compound  space group  theory  vibrational free energy F_vib at T = 100 K [meV atom⁻¹]
Cs2Si3S7O24  Fm-3m  ML-r2SCAN+rVV10  96.3
Sr₂InOsO₆  Fm3̄m  ML-r²SCAN  53.0
C₆H₈VO₄  C2/c  ML-r2SCAN+rVV10  201.2
Tl₂IrBr₄F₂  I4/mmm  ML-r2SCAN+rVV10  13.4
Ba5Sr7Ru3AuO19  P4/mmm  ML-r²SCAN  44.0
Mg₃OTe₂  Pnma  ML-r2SCAN+rVV10  35.8
KLi2GaO3  Pc  ML-r²SCAN  65.1
TbMn₃AuS₅  P2₁/c  ML-r²SCAN  28.6
La₂AlInO₆  P4̄m2  ML-r²SCAN  58.5
Ge2TeS  R3m  ML-r2SCAN+rVV10  18.7
Sr2BeHfS5  Cmc21  ML-r²SCAN  37.3
Ni₈Sn₁₂Bi₄Pt₃Rh  R3̄m  ML-r²SCAN  17.8
Ge₂SSe  Pmc2₁  ML-r2SCAN+rVV10  23.7
MgZr₄(AsO₄)₆  R3̄  ML-r²SCAN  74.0
Ni₂ZrO₅  Pnnm  ML-r2SCAN+U  68.8
LiNaAl₂O(AsO₄)₂  Pnma  ML-r²SCAN  78.5